# Machine-learning estimates

Formula & Functional & Remark & Unrelaxed work of separation [J/m²] \\
\hline
Ta$_3$Sr/a-Al$_2$O$_3$ interface & ML-r²SCAN & a learned potential made the glass & 2.1 \\
IrNb/a-HfO$_2$ interface, interfacial oxygen 2 nm⁻² & ML-r²SCAN & a learned potential made the glass & 3.7 \\
crystalline MoWC$_2$/a-ZrO$_2$ interface & ML-r²SCAN & a learned potential made the glass & 1.5 \\
largely disordered Al$_3$Tc/a-Al$_2$O$_3$ interface, interfacial oxygen 7 nm⁻² & ML-r²SCAN & a learned potential made the glass & 2.7 \\
largely disordered Zr$_3$Cr/a-Al$_2$O$_3$ interface & ML-r²SCAN & a learned potential made the glass & 4.0 \\
Hf$_3$Ga/a-ZrO$_2$ interface, interfacial oxygen 7 nm⁻² & ML-r²SCAN & a learned potential made the glass & 3.7 \\
crystalline Nb$_3$Ir/a-HfO$_2$ interface, interfacial oxygen 4.5 nm⁻² & ML-r²SCAN & a learned potential made the glass & 3.6 \\
Zr3Si on amorphous HfO2 & ML-r²SCAN & a learned potential made the glass & 3.3 \\
Lu3W on amorphous ZrO2 with 7 O/nm² between them & ML-r²SCAN & a learned potential made the glass & 4.2 \\
NiNb/a-SiO$_2$ interface & ML-r²SCAN & a learned potential made the glass & 1.4 \\
crystalline PtW/a-Al$_2$O$_3$ interface & ML-r²SCAN & a learned potential made the glass & 2.4 \\
NiSi/a-ZrO$_2$ interface & ML-r²SCAN & a learned potential made the glass & 1.6 \\
crystalline HfRe/a-HfO$_2$ interface & ML-r²SCAN & a learned potential made the glass & 4.2 \\
Re$_3$Cr/a-ZrO$_2$ interface, interfacial oxygen 2 nm⁻² & ML-r²SCAN & a learned potential made the glass & 3.0 \\
InTa/a-HfSiO$_4$ interface & ML-r²SCAN & a learned potential made the glass & 0.3 \\
HfMo on amorphous HfSiO4 & ML-r²SCAN & a learned potential made the glass & 2.7 \\
SrZr on amorphous Al2O3 with 2 O/nm² between them & ML-r²SCAN & a learned potential made the glass & 2.8 \\
Zr3Ti on amorphous HfO2 & ML-r²SCAN & a learned potential made the glass & 3.9 \\
Be3Si on amorphous ZrO2 & ML-r²SCAN & a learned potential made the glass & 3.0 \\
AlIn on amorphous HfSiO4 & ML-r²SCAN & a learned potential made the glass & 0.6 \\
crystalline Ti3MoC4 on amorphous HfO2 & ML-r²SCAN & a learned potential made the glass & 1.4 \\
Nb$_3$N/a-HfSiO$_4$ interface, interfacial oxygen 4.5 nm⁻² & ML-r²SCAN & a learned potential made the glass & 2.3 \\
largely disordered HfPt/a-HfO$_2$ interface, interfacial oxygen 2 nm⁻² & ML-r²SCAN & a learned potential made the glass & 4.3 \\
crystalline Ir$_3$NbC$_4$/a-HfSiO$_4$ interface, interfacial oxygen 7 nm⁻² & ML-r²SCAN & a learned potential made the glass & 1.4 \\